Surrogate-model predictions

compound & theory & remark & work of separation [J/m²] \\
\hline
ferroelectric orthorhombic HfO$_2$(100) with a cubic LuPd(110) overlayer & ML-estimated r2SCAN+rVV10 & this method failed a lab check: work of separation & 1.84 \\
tetragonal InBi(102) with a hexagonal Mg(10-11) overlayer & ML-estimated r2SCAN+rVV10 & - & 0.88 \\
trigonal Ni$_2$In$_3$(0001) with a cubic LiZn(111) overlayer & ML-estimated r2SCAN+rVV10 & - & 2.32 \\
monoclinic NbSb$_2$(20-1) with an anti-ThCr2Si2-type Gd$_2$BiO$_2$(101) overlayer & ML-estimated r2SCAN+rVV10 & - & 1.07 \\